Crystal, Symmetry, System, Theory, Remark, Result
Zr6BeSnGe, Pm, -, ML-PBEsol with spin–orbit coupling, -, room-temperature resistivity 71 μΩ·cm
PbHfO3/KxAg1−xNbO3 (x = 0.5) heterojunction on a (001) LaScO3 substrate, -, -, an ML model of a dielectric-dependent hybrid with spin–orbit coupling, this method failed a lab check, hole barrier from the first layer into the second layer 0.44 eV
(012)-oriented Mg3CoMo6P6C surface, P1, -, ML-r²SCAN, -, adsorption energy E_ads of H at the r2SCAN level -0.75 eV
"crystalline Ti3Pt deposited on a-HfO2, with 4.5 O/nm² at the interface", -, -, ML-r²SCAN, a learned potential made the glass, unrelaxed work of separation 4.10 J/m^2
CaCdSe2 (calcium cadmium selenide), Pmn21, (001) surface plane, ML-r2SCAN+rVV10, -, ionization energy 6.15 eV
CaTi2O4(001) (Cmcm)/InGaN2(010) (Pmc21) [wurtzite (10-10)] interface, -, -, ML-r2SCAN+rVV10 with HSE06 band edges, this method failed a lab check, Schottky barrier Φn -0.17 eV
Al2WN4 (aluminum tungsten nitride), Cmmm, (010) surface plane, ML-r²SCAN, -, WF 5.04 eV
amorphous S58Zn35Ga7 oxide, -, -, ML-r2SCAN+rVV10, a learned potential made the glass, Young's modulus E 48.8 GPa
C6H4AlF3Gd2Sn, P-1, -, ML-HSE06, -, predicted bandgap 2.63 eV
MnV5NiTe6 (manganese vanadium nickel telluride), P21, -, ML-r²SCAN, -, formation energy from the elements -0.48 eV per atom
PbTiO3/KTaxNb1−xO3 (x = 0.25) heterojunction on a (001) SrTiO3 substrate, -, -, an ML model of a dielectric-dependent hybrid with spin–orbit coupling, this method failed a lab check, electron barrier from the first layer into the second layer -0.47 eV
Rb2CaBr4 (rubidium calcium bromide), I4/mmm, -, ML-r2SCAN+rVV10, -, low-frequency dielectric constant 8.1